Estimated by a model fitted to DFT

A complex of a vacant C site and the F_i defect at nearest-neighbour separation in 4H-SiC was studied in estimated HSE06 (remark: shallow levels aren't counted), where its (+3/+2) level measured from the valence band maximum equals 0.43 eV.

Within ML-predicted HSE06, Ga on C's site next to Ni on C's site in diamond (C) (remark: shallow levels aren't counted) is found to have a -1/-2 level relative to the VBM of 4.35 eV.

Within ML-predicted HSE06, the Fe_In-Zr_In complex in bixbyite In2O3 (remark: shallow levels aren't counted) is found to have a +2/+1 charge-state transition energy above the VBM of 0.25 eV.

Within ML-predicted HSE06, interstitial H next to interstitial N in anatase TiO2 (remark: shallow levels aren't counted) is found to have a ε(+2/0) referenced to the valence band edge of 2.28 eV.

Within estimated HSE06, Al at a site normally held by Hf paired with a single Lu atom replacing Hf at nearest-neighbour distance in monoclinic HfO2 (remark: shallow levels aren't counted) is found to have a transition level above valence band (0/-2) of 1.43 eV.

A complex of the Sc-on-Hf substitution and a single Ca atom replacing Zr at nearest-neighbour separation in Hf0.5Zr0.5O2 in hafnia's polar orthorhombic form, with Hf and Zr in alternate (001) planes was studied in ML-HSE06 (remark: shallow levels aren't counted), where its ε(+1/0) − E_V equals 0.7 eV.

Within estimated HSE06, Na on Al's site next to P on Al's site in alpha-Al2O3 (R-3c) (remark: shallow levels aren't counted) is found to have a +1/0 level, VBM-referenced of 0.79 eV.

Substitutional Ba on the W site as a nearest neighbour of the O_S substitutional defect in bulk 2H-WS2 was studied in ML-estimated HSE06 (remark: shallow levels aren't counted), where its E(-1/-2) − E_VBM equals 0.84 eV.

Within ML-HSE06, a nearest-neighbor pair of a Cr interstitial and a missing Mg atom in MgO (Fm-3m) (remark: shallow levels aren't counted) is found to have a transition level above valence band (+2/+1) of 0.38 eV.

Within ML-predicted HSE06, Ga in place of one Al atom paired with an O interstitial in wurtzite AlN (remark: shallow levels aren't counted) is found to have a ε(0/-2) above the valence band maximum of 3.08 eV.

Within estimated HSE06, the first-neighbour pair formed by the Zn_Si substitutional defect and the As-on-Si substitution in α-quartz SiO2 (remark: shallow levels aren't counted) is found to have a thermodynamic -1/-3 level above the valence band of 6.29 eV.

Be substituting for Hf next to Te substituting for O in hafnon, HfSiO4 was studied in surrogate HSE06 (remark: shallow levels aren't counted), where its 0/-2 level relative to the VBM equals 2.99 eV.

The nearest-neighbour pair of Br on the N sublattice and one Cl atom in place of a host N atom in wurtzite GaN (P63mc) was studied in ML-estimated HSE06 (remark: shallow levels aren't counted), where its +4/+2 thermodynamic level (from VBM) equals 2.16 eV.

Within ML-estimated HSE06, F on S's site next to interstitial Cr in molybdenite (MoS2) (P63/mmc) (remark: shallow levels aren't counted) is found to have a thermodynamic +1/0 level above the valence band of 1.23 eV.

Within ML-HSE06, Na on the Si site next to an extra, interstitial Fe atom in β-Si3N4 (remark: shallow levels aren't counted) is found to have a transition level above valence band (-1/-2) of 2.44 eV.

A complex of Ga on the Ge site and a Ga atom occupying an O site in rutile GeO2 (P42/mnm) was studied in estimated HSE06 (remark: shallow levels aren't counted), where its transition level for +4/+2 relative to the VBM equals 1.38 eV.